Surrogate-model predictions

At the ML-r2SCAN+rVV10 level, a film of hexagonal Nb3S4(11-20) on cubic C(111) (remark: this method failed a lab check: work of separation) shows a work of separation of 2.38 J/m².
According to ML-r2SCAN+rVV10, a film of WC-type ZrTe(10-10) on tetragonal AlInP2(100) [zincblende (110)] (remark: this method failed a lab check: work of separation) has a work of separation of 0.64 J/m².
According to ML-r2SCAN+rVV10, a film of fcc Th(100) on cubic Ge(100) (remark: this method failed a lab check: work of separation) has a work of separation of 2.68 J/m².
According to ML-r2SCAN+rVV10, a film of orthorhombic PtSi(100) on hexagonal BaAg5(10-10) has a work of separation of 2.38 J/m².